# A fitted model's guesses for materials that may not exist (not first-principles results)

We ran ML-r2SCAN on amorphous Ge₀.₄₂Si₀.₂₃Te₀.₂₁N₀.₁₄ (remark: a learned potential made the glass) and found that its DC dielectric constant is 20.2.
When interstitial H in barium germanide BaGe₂ [Pnma] (at the chemical potential limit most favorable to the defect) is calculated with ML-r2SCAN with HSE06 band edges (remark: further charges may be stable), the defect formation energy with EF halfway between the VBM and CBM is 1.30 eV.
We ran ML-r2SCAN+D3 on amorphous Se₀.₄₉S₀.₃Ge₀.₂₁ (remark: a learned potential made the glass) and found that its estimated band gap (tail states excluded) is 1.99 eV.
We ran ML-r2SCAN on molybdenum containing dissolved strontium at 700 kelvin and found that its grain-boundary segregation free energy ΔG_seg is -2.22 eV.
When a neutral Gd-site vacancy in gadolinium niobium sulfide Gd₃NbS₇ [Cmcm] (Gd-rich regime) is calculated with ML-r2SCAN, the E_form is 7.56 eV.
When Sn on N's site in BaMg12Sn7P2N16 [C2/m] (in the growth that favours it most) is calculated with ML-r2SCAN with HSE06 band edges (remark: further charges may be stable), the defect formation energy with EF halfway between the VBM and CBM is 4.95 eV.
We ran ML-r2SCAN+rVV10 with HSE06 band edges on the rhenium(0001)/disilicon dinitride oxide (010) (sinoite type) interface and found that its electron Schottky barrier is 4.10 eV.
When a (211) slab of radium molybdenum oxide RaMoO₄ [I4₁/a] is calculated with ML-r2SCAN, the surface energy σ is 0.47 J/m2.
When CeSnOSe₂(001) surface [P4/nmm] is calculated with ML-r2SCAN+rVV10, the surface energy σ is 0.27 J/m2.
We ran ML-r2SCAN on amorphous Nb₀.₄₂Ti₀.₂₂Ba₀.₁₉Ge₀.₁₇O₂.₀₂ (remark: a learned potential made the glass) and found that its DC dielectric constant is 18.1.
We ran ML-r2SCAN on a learned potential's paths on interstitial Si (Siᵢ) diffusion in strontium indium silicide SrIn₄Si₁₂ [Im-3] (path: the easiest) and found that its diffusion barrier is 0.60 eV.
We ran ML-r2SCAN+rVV10 with HSE06 band edges on the germanium dioxide (100) [P4₂/mnm]/OsAs₂(101) [Pnnm] heterojunction and found that its valence band offset (film relative to the substrate) is -3.18 eV.
When the indium scandium nitride InScN₂ [Pna2₁] (calculated at 300 K) is calculated with ML-r2SCAN, the monoisotopic lattice thermal conductivity is 33 W/m·K.
When the silver gold oxide AgAuO₂ [Cmcm] is calculated with ML-r2SCAN, the static k value is 9.1.
We ran ML-r2SCAN on a (100) slab of tantalum germanide TaGe₂ [Pnma] and found that its surface energy σ is 1.59 J/m2.
We ran ML-r2SCAN+rVV10 on ML antimony telluride in contact with Ti₃C₂Cl₂ and found that its rigid work of separation is 0.22 J/m2.
When the hafnium thorium nitride Hf₇ThN₈ [P4₃32] is calculated with ML-r2SCAN, the shear modulus μ is 154 GPa.
When amorphous boron oxynitride (BON₀.₃₃₃) is calculated with ML-r2SCAN with HSE06's shift (remark: a learned potential made the glass; this method failed a lab check), the estimated band gap energy by the Tauc method is 5.69 eV.
When monolayer α-In2Se3 (octahedral In down) on TiN(100) is calculated with ML-r2SCAN+rVV10 with HSE06 band edges (remark: this method failed a lab check), the electron Schottky barrier is -0.55 eV.
We ran ML-r2SCAN+rVV10 with HSE06 band edges on the disilicon dinitride oxide (100) [Cmc2₁]/thulium oxysulfide (0001) [P-3m1] heterojunction (remark: 4f levels left out) and found that its valence band offset (film relative to the substrate) is -0.95 eV.
We ran ML-r2SCAN+U on a (31-1) slab of calcium barium oxide Ca₂Ba₃O₈ [C2/m] (from the bulk band edges) and found that its ionization potential is 4.13 eV.
When the (31-1) surface of Sc21In3As8S24 [C2/c] is calculated with ML-r2SCAN, the surface energy σ is 0.64 J/m2.
We ran ML-HSE06 on Ca₂Pb₂GdCu₃O₈ [P-1] and found that its estimated E_gap is 2.22 eV.
When BaAg2ZnAl [Imm2] is calculated with ML-r2SCAN, the bulk modulus B0 is 53 GPa.
When SiGe with an a-TbO₀.₉₁N₀.₃₉ overlayer is calculated with ML-r2SCAN with hybrid band edges (remark: a learned potential made the glass; this method failed a lab check; 4f levels left out), the conduction band offset (insulator relative to the semiconductor) is 1.21 eV.
We ran ML-r2SCAN on Zr₂Pd₂CuAgIn₂ [P-4m2] and found that its shear modulus μ is 38.0 GPa.
We ran ML-r2SCAN with HSE06 band edges on a film of CuGa₂ on silicon(001), with segregated Y (remark: this method failed a lab check) and found that its electron Schottky barrier is 0.35 eV.
We ran an ML model of a dielectric-dependent hybrid+SOC on the β-(Al₀.₁₂₅Ga₀.₈₇₅)₂O₃/β-Al₁.₂₅In₀.₂₅Ga₀.₅O₃ heterojunction (substrate: β-AlScO₃(−201)) (remark: this method failed a lab check) and found that its valence band offset (first layer relative to the second layer) is 0.06 eV.
When Ba₃Ga₁₁NO₂₇ [P-3] is calculated with ML-HSE06, the estimated E_gap is 4.49 eV.
When a (010) slab of tantalum tungsten boride Ta₂W₂B [Cmcm] is calculated with ML-r2SCAN, the workfunction is 4.83 eV.
We ran ML-r2SCAN+rVV10 on La₄AuSeS₂ [P2/m] and found that its shear modulus μ is 31.2 GPa.
We ran an ML model of the study of adsorption in HSE06+D4 (starting from r2SCAN's structures) on the (111) surface of Cu6InGe [Pmm2] and found that its E_ads of OH (HSE06+D4) is -0.03 eV.